Estimated by a model fitted to DFT

face-centered cubic Ag(111) with a hexagonal LaGa2(10-12) overlayer by ML-r2SCAN+rVV10 → interfacial work of separation 1.7 J/m2
tetragonal K2PdCl4(001) with a cubic Y2Ti2O7(100) overlayer by ML-r2SCAN+rVV10 → interfacial work of separation 0.74 J/m2
Pnma PtGe(011) on I4/mmm NbGa3(101) by ML-r2SCAN+rVV10 → interfacial work of separation 2.28 J/m2
Pnma PdSi(111) on R-3m Bi(01-12) by ML-r2SCAN+rVV10 → interfacial work of separation 1.31 J/m2
hexagonal Ta3AlC2(0001) with a tetragonal Sn(100) overlayer by ML-r2SCAN+rVV10 → interfacial work of separation 3.14 J/m2
antifluorite Li2O(111) with a tetragonal Fe2B(211) overlayer by ML-r2SCAN+rVV10 (remark: this method failed a lab check: work of separation) → interfacial work of separation 0.91 J/m2
cubic Ir(111) with a monoclinic Pt3Si(11-1) overlayer by ML-r2SCAN+rVV10 → interfacial work of separation 4.14 J/m2
P4/mbm Ta3B2(100) on P42/mnm RuO2(100) by ML-r2SCAN+rVV10 → interfacial work of separation 4.75 J/m2
hexagonal Ti3Se4(10-10) with an orthorhombic Mo2C(010) overlayer by ML-r2SCAN+rVV10 → interfacial work of separation 2.24 J/m2
hexagonal Ho(0001) with a monoclinic Co2Al9(001) overlayer by ML-r2SCAN+rVV10 → interfacial work of separation 3.09 J/m2
I4/mmm MoSi2(001) on P21/m ZrTe3(001) by ML-r2SCAN+rVV10 → interfacial work of separation 0.89 J/m2
rhombohedral YOF(0001) with a cubic InSb(100) overlayer by ML-r2SCAN+rVV10 → interfacial work of separation 0.28 J/m2
orthorhombic BaCO3(100) with a trigonal Ti2O(01-11) overlayer by ML-r2SCAN+rVV10 (remark: this method failed a lab check: work of separation) → interfacial work of separation 1.19 J/m2
cubic YB6(110) with a monoclinic TaSe3(001) overlayer by ML-r2SCAN+rVV10 → interfacial work of separation 1.1 J/m2
cubic LiI(111) with a cubic RbH(110) overlayer by ML-r2SCAN+rVV10 → interfacial work of separation 0.53 J/m2
tetragonal LaOF(100) with a cubic CdS(110) overlayer by ML-r2SCAN+rVV10 → interfacial work of separation 1.16 J/m2
Fm-3m La(100) on I4/mcm Co2B(101) by ML-r2SCAN+rVV10 → interfacial work of separation 3.63 J/m2
Sn(100) on N-ended Ta2N(11−21) (ε-Fe2N structure) by ML-r2SCAN+rVV10 (remark: this method has passed no lab check, and failed one on pairs that react) → interfacial work of separation 1.09 J/m2
Fm-3m ZrN(100) on Pnma TiSi(001) by ML-r2SCAN+rVV10 → interfacial work of separation 2.28 J/m2
I41/amd Sn(101) on P63/mmc Ru2B3(10-10) by ML-r2SCAN+rVV10 → interfacial work of separation 2.25 J/m2
cubic Laves phase ZrW2(110) with a hexagonal NiSb(10-10) overlayer by ML-r2SCAN+rVV10 → interfacial work of separation 3.13 J/m2
monoclinic TaSb2(10-1) with a β′-TaRu(110) overlayer by ML-r2SCAN+rVV10 → interfacial work of separation 2.49 J/m2
Pm-3n Mo3Ge(100) on P63/m Nb3Se4(10-10) by ML-r2SCAN+rVV10 → interfacial work of separation 2.34 J/m2
C2/m Pt3Si(11-1) on I4/mmm TiAl3(112) by ML-r2SCAN+rVV10 → interfacial work of separation 4.08 J/m2